Task: estimate the ML-DFT (r2SCAN) result for Ag4TaNb3O12 (R3).
Answer: upper limit of the phonon spectrum 904 cm⁻¹

Q: What does ML-DFT (r2SCAN) give for Cs2Ti4O9 (C2/m)?
A: The upper limit of the phonon spectrum is 934 cm⁻¹.

Q: What does ML-r2SCAN+rVV10 give for Ga3ZrO6 (Pnnm, orthorhombic)?
A: The upper limit of the phonon spectrum is 835 cm⁻¹.

Q: What does ML-DFT (r2SCAN) give for Sr2TiSnO6 (Fm-3m, cubic)?
A: The upper limit of the phonon spectrum is 847 cm⁻¹.

Task: estimate the ML-DFT (r2SCAN) result for FeBi2 (I4/mcm, tetragonal).
Answer: upper limit of the phonon spectrum 177 cm⁻¹

Q: What does ML-DFT (r2SCAN) give for BaLa3Ga8Ru8 (Imm2, orthorhombic)?
A: The upper limit of the phonon spectrum is 272 cm⁻¹.

Task: estimate the ML-r2SCAN+rVV10 result for N14H10O6S (C2/m, monoclinic).
Answer: upper limit of the phonon spectrum 3678 cm⁻¹

Task: estimate the ML-r2SCAN+U result for CoTiO3 (P1, triclinic).
Answer: upper limit of the phonon spectrum 755 cm⁻¹

Q: What does ML-DFT (r2SCAN) give for Al3Ru (Pm-3m)?
A: The upper limit of the phonon spectrum is 407 cm⁻¹.

Task: estimate the ML-r2SCAN+U result for FeSbS4 (Cmmm, orthorhombic).
Answer: upper limit of the phonon spectrum 389 cm⁻¹

Task: estimate the ML-DFT (r2SCAN) result for La2CdSnO6 (P21/m).
Answer: upper limit of the phonon spectrum 668 cm⁻¹

Task: estimate the ML-DFT (r2SCAN) result for Sc4Ta5Ti2Al2N5 (R-3m, rhombohedral).
Answer: upper limit of the phonon spectrum 615 cm⁻¹

Task: estimate the ML-r2SCAN+rVV10 result for Mg2CdTe3 (I41/acd, tetragonal).
Answer: upper limit of the phonon spectrum 297 cm⁻¹

Q: What does ML-DFT (r2SCAN) give for Y3BeCrS7 (P63, hexagonal)?
A: The upper limit of the phonon spectrum is 553 cm⁻¹.

Task: estimate the ML-DFT (r2SCAN) result for ZrAlCr4S8 (F-43m).
Answer: upper limit of the phonon spectrum 412 cm⁻¹

Q: What does ML-r2SCAN+rVV10 give for Ca4As2O (I4/mmm, tetragonal)?
A: The upper limit of the phonon spectrum is 510 cm⁻¹.

Task: estimate the ML-r2SCAN+rVV10 result for MgCd2Se3 (Cc, monoclinic).
Answer: upper limit of the phonon spectrum 308 cm⁻¹

Task: estimate the ML-DFT (r2SCAN) result for SrGa2Sb2O7 (R32, rhombohedral).
Answer: upper limit of the phonon spectrum 873 cm⁻¹

Task: estimate the ML-DFT (r2SCAN) result for As6ZrO12 (R-3, rhombohedral).
Answer: upper limit of the phonon spectrum 906 cm⁻¹

Q: What does ML-r2SCAN+rVV10 give for AuAsSe4 (P-1, triclinic)?
A: The upper limit of the phonon spectrum is 312 cm⁻¹.

Task: estimate the ML-DFT (r2SCAN) result for NiMn4O8 (C2/m, monoclinic).
Answer: upper limit of the phonon spectrum 687 cm⁻¹

Task: estimate the ML-r2SCAN+rVV10 result for Ba4As2S (I4/mmm, tetragonal).
Answer: upper limit of the phonon spectrum 272 cm⁻¹

Task: estimate the ML-r2SCAN+rVV10 result for Ra2ZnSbAs (P21/m, monoclinic).
Answer: upper limit of the phonon spectrum 258 cm⁻¹

Q: What does ML-r2SCAN+U give for BaCr(SbO4)2 (C2/m)?
A: The upper limit of the phonon spectrum is 807 cm⁻¹.

Task: estimate the ML-DFT (r2SCAN) result for SrGaO(BO3) (Pnma, orthorhombic).
Answer: upper limit of the phonon spectrum 1428 cm⁻¹

Task: estimate the ML-DFT (r2SCAN) result for CaCrO4 (P21/c, monoclinic).
Answer: upper limit of the phonon spectrum 1027 cm⁻¹

Task: estimate the ML-r2SCAN+U result for Y2ZnPdO6 (R-3, rhombohedral).
Answer: upper limit of the phonon spectrum 669 cm⁻¹

Task: estimate the ML-r2SCAN+rVV10 result for Ba4Hf3S10 (I4/mmm).
Answer: upper limit of the phonon spectrum 449 cm⁻¹

Task: estimate the ML-DFT (r2SCAN) result for SrZrGeO5 (C2/c, monoclinic).
Answer: upper limit of the phonon spectrum 848 cm⁻¹

Task: estimate the ML-DFT (r2SCAN) result for Hf3ZrN4O2 (P-3, trigonal).
Answer: upper limit of the phonon spectrum 815 cm⁻¹

Task: estimate the ML-DFT (r2SCAN) result for Ca2ScIrO6 (I4/m).
Answer: upper limit of the phonon spectrum 782 cm⁻¹

Q: What does ML-DFT (r2SCAN) give for Gd2Mo4O15 (P21/c)?
A: The upper limit of the phonon spectrum is 1008 cm⁻¹.